Estimated by a model fitted to DFT

The Y$_\text{Mg}$-Vac$_\text{O}$ complex in MgO (magnesia) was studied in ML-hybrid DFT (HSE06), where its binding energy ((Y$_\text{Mg}$-Vac$_\text{O}$)$^{+2}$ from Y$_\text{Mg}^{+1}$ + Vac$_\text{O}^{+1}$, energy released on pairing) equals -0.48 eV.
Within ML-estimated hybrid DFT (HSE06), N on O's site next to interstitial O in α-quartz SiO2 in P3221 is found to have a binding energy (Fermi level at the conduction band minimum, energy released on pairing) of -1.53 eV.
The As$_\text{O}$-In$_\text{Hf}$ complex in monoclinic hafnium dioxide in P2$_1$/c, no. 14 was studied in estimated hybrid DFT (HSE06), where its binding energy ((As$_\text{O}$-In$_\text{Hf}$)$^{+4}$ from As$_\text{O}^{+5}$ + In$_\text{Hf}^{-1}$, energy released on pairing) equals 1.89 eV.
Within ML-hybrid DFT (HSE06), the B$_\text{La}$-O$_\text{La}$ complex in A-type lanthanum(III) oxide is found to have a binding energy ((B$_\text{La}$-O$_\text{La}$)$^{+4}$ from B$_\text{La}^{+1}$ + O$_\text{La}^{+3}$, energy released on pairing) of 0.65 eV.
Within ML-predicted hybrid DFT (HSE06), the Mg$_\text{Sn}$-Mg$_\text{Sn}$ complex in cassiterite (stannic oxide) is found to have a binding energy ((Mg$_\text{Sn}$-Mg$_\text{Sn}$)$^{-1}$ from Mg$_\text{Sn}^{-1}$ + Mg$_\text{Sn}^{0}$, energy released on pairing) of 1.54 eV.
Within ML-hybrid DFT (HSE06), the P$_\text{Ge}$-Cu$_\text{i}$ complex in Ge (germanium) is found to have a binding energy ((P$_\text{Ge}$-Cu$_\text{i}$)$^{0}$ from P$_\text{Ge}^{+1}$ + Cu$_\text{i}^{+1}$ + 2 e⁻, energy released on pairing) of 0.12 eV.
The Li$_\text{Ga}$-Se$_\text{As}$ complex in GaAs (gallium(III) arsenide) was studied in surrogate hybrid DFT (HSE06), where its binding energy ((Li$_\text{Ga}$-Se$_\text{As}$)$^{-1}$ from Li$_\text{Ga}^{-2}$ + Se$_\text{As}^{+1}$, energy released on pairing) equals 1.08 eV.
The Mg$_\text{Ge}$-Sc$_\text{Ge}$ complex in alpha-quartz germanium oxide was studied in estimated hybrid DFT (HSE06), where its binding energy ((Mg$_\text{Ge}$-Sc$_\text{Ge}$)$^{0}$ from Mg$_\text{Ge}^{0}$ + Sc$_\text{Ge}^{0}$, energy released on pairing) equals 1.85 eV.
The Mg$_\text{Sc}$-Sn$_\text{Sc}$ complex in cubic scandium(III) oxide in Ia-3, no. 206 was studied in estimated hybrid DFT (HSE06), where its binding energy ((Mg$_\text{Sc}$-Sn$_\text{Sc}$)$^{+1}$ from Mg$_\text{Sc}^{0}$ + Sn$_\text{Sc}^{+1}$, energy released on pairing) equals 0.1 eV.
Interstitial Mn next to interstitial Mn in zinc-blende AlAs in F-43m was studied in ML-estimated hybrid DFT (HSE06), where its binding energy (Fermi level at the conduction band minimum, energy released on pairing) equals 0.62 eV.
The C$_\text{O}$-Fe$_\text{i}$ complex in sapphire (aluminium oxide) was studied in surrogate hybrid DFT (HSE06), where its binding energy ((C$_\text{O}$-Fe$_\text{i}$)$^{+4}$ from C$_\text{O}^{+2}$ + Fe$_\text{i}^{+2}$, energy released on pairing) equals 0.46 eV.
The Se$_\text{O}$-C$_\text{i}$ complex in anatase titania in I4$_1$/amd, no. 141 was studied in ML-predicted hybrid DFT (HSE06), where its binding energy ((Se$_\text{O}$-C$_\text{i}$)$^{+2}$ from Se$_\text{O}^{0}$ + C$_\text{i}^{+2}$, energy released on pairing) equals 0.19 eV.